# Output of a DFT surrogate for real and hypothetical materials (not simulated directly)

formula & symmetry & theory & estimated band gap [eV] \\
\hline
orthorhombic Al$_{2}$Cd$_{6}$MgSe$_{10}$ & Pccm, No. 49 & ML-HSE06 hybrid DFT & 2.09 \\
cubic MgPd$_{4}$Sr & F$\bar{4}$3m, No. 216 & ML-HSE06 hybrid DFT & 0.00 \\
NaAg7La8O16 & P-6m2 & ML-HSE06 hybrid DFT & 3.65 \\
Ge10H22O2Sn & P-1 & ML-HSE06 hybrid DFT & 3.25 \\
FrLiMo3O10 & Pnma & ML-HSE06 hybrid DFT & 4.26 \\
Ba4GeTe5 & I4 & ML-HSE06 hybrid DFT & 2.39 \\
LiLaCa4O12 & P21/m & ML-HSE06 hybrid DFT & 4.86 \\
monoclinic Cs$_{2}$Se$_{2}$TeV & C2/m, No. 12 & ML-HSE06 hybrid DFT & 1.93 \\
tetragonal Be$_{2}$F$_{8}$Hf & P$\bar{4}$n2, No. 118 & ML-HSE06 hybrid DFT & 9.56 \\
orthorhombic CuF$_{6}$FrNi & Imma, No. 74 & ML-HSE06 hybrid DFT & 2.03 \\
monoclinic ordered Ag$_{2}$Mg$_{0.75}$Zn$_{0.25}$SiTe$_{2}$Se$_{2}$ & C2, No. 5 & ML-G0W0 with spin-orbit coupling & 1.74 \\
monoclinic Br$_{5}$GaGe & Cc, No. 9 & ML-HSE06 hybrid DFT & 3.70 \\